Output of a DFT surrogate

Cs2BaMgBr6 in P-3m1 by ML-r2SCAN+U+rVV10 → electron effective mass m* 0.4 mₑ
N-terminated diamond(001)–Ni2Ga3 interface by ML-r2SCAN with HSE06 band edges (remark: this method failed a lab check) → n-SBH 3.3 eV
Hf2In2N in P63/mmc by ML-DFT-r2SCAN → shear modulus G 63 GPa
Mg14AlSi15Ir7Pt2 in P4/mbm by ML-DFT-r2SCAN → plasma energy ħω_p 3.1 eV
La5Cr6Ga4Fe4B20 in R3m by ML-DFT-r2SCAN → predicted band-gap energy 0.0 eV
Sr2InGe in P21/m, (20-1) slab by ML-DFT-r2SCAN → workfunction 2.6 eV
GaAsSb (81.25% Sb)–Al0.4375Ga0.5625As0.25Sb0.75 heterointerface on GaSb(001) by ML-HSE06 + SOC (remark: this method failed a lab check) → CBO (Al0.4375Ga0.5625As0.25Sb0.75 relative to GaAs0.1875Sb0.8125) 0.4 eV
Pt3Te4(0001) [R-3m] grown on LaGaO3(110) [Pnma] by ML-r2SCAN+rVV10 (remark: this method failed a lab check) → work of separation (WoS) 0.4 J m⁻²
platinum containing dissolved bromine at 850 kelvin by ML-DFT-r2SCAN → segregation free energy at grain boundaries (ΔF_seg) -0.9 eV
platinum(IV) fluoride in P2/c, (100) slab by ML-r2SCAN+rVV10 → VBM depth below vacuum 9.2 eV
Ca2SnPt4SeO14 in Pmm2, Ca and Sn on each other's sites, charge: 0 by ML-DFT-r2SCAN → total energy change on exchanging the positions of two nearby atoms 1.8 eV
Al2SnP2PbO12 in P-1 by ML-DFT-r2SCAN → shear modulus G 81 GPa
LuMoN2O2 in P-1 by ML-r2SCAN+rVV10 → bulk elastic modulus 163 GPa
a-Si–B–O–N (25.3 at.% Si, 15.5 at.% B, 29.6 at.% O and 29.6 at.% N) by ML-DFT-r2SCAN (remark: a learned potential made the glass) → static relative permittivity 5.3
Li2ZnPtZr2O8 in P212121 by ML-DFT-r2SCAN → predicted band-gap energy 2.8 eV
HfY–HfSiO4 interface, with 7 O/nm² at the interface by ML-DFT-r2SCAN (remark: a learned potential made the glass; this method failed a lab check) → EWF 3.6 eV
La3Pt2Cu2Si4 in Immm by ML-DFT-r2SCAN → shear modulus G 54 GPa
a-Al29.6Ga10.4O60 by ML-r2SCAN+rVV10 (remark: a learned potential made the glass) → dens. 3.7 g/cm^3
Sr2Ga2S3 in I213 by ML-r2SCAN+rVV10 → formation energy -1.5 eV atom⁻¹
La5Bi4Se in Immm by ML-r2SCAN+rVV10 → bulk elastic modulus 57 GPa
Cu2ZnSiTe3S in Cm, Cr_Si by an ML model of the study of a defect (r2SCAN, against HSE06's band edges) (remark: further charges may be stable) → defect formation energy for a midgap Fermi level, minimized over the allowed atomic chemical potentials 1.0 eV
C14H13ClN2PdTe in P-1 by ML-r2SCAN+rVV10 → electron effective mass m* 6 mₑ
Zr15U3Cr2C20 in I4132 by ML-DFT-r2SCAN → shear modulus G 150 GPa
NaLi3TiO4 in I4/m, (001) slab by ML-DFT-r2SCAN → surface formation energy 0.8 J m⁻²
face-centered cubic platinum, dilute Se dopant by ML-DFT-r2SCAN → solution enthalpy referenced to the pure solute element 1.4 eV
Bi3Cu–HfO2 interface by ML-DFT-r2SCAN (remark: a learned potential made the glass) → unrelaxed W_sep 0.2 J m⁻²
Ba7OTe6 in R-3 by ML-DFT-r2SCAN → predicted band-gap energy 2.2 eV
a-In23.9Zn11.3Mg5.6Ga2.6O56.6 by ML-r2SCAN+rVV10 (remark: a learned potential made the glass) → per-atom formation energy -1.9 eV atom⁻¹
LiIn3P2Te2 in P-4m2 by ML-r2SCAN+rVV10 → valence-band hole effective mass 0.6 mₑ
SrZrO3/NaSbO3 on GdScO3(001) by an ML model of a dielectric-dependent hybrid + SOC (remark: this method failed a lab check) → VBO (SrZrO3 relative to NaSbO3) 0.2 eV
Ba2SnRuO6 in Fm-3m by ML-DFT-r2SCAN → plasma energy ħω_p 1.4 eV
MgBeSe2 in I-42d, Br_Se, in the growth environment that most promotes this defect by ML-r2SCAN with HSE06 band edges (remark: further charges may be stable) → E_form (EF at midgap) 0.4 eV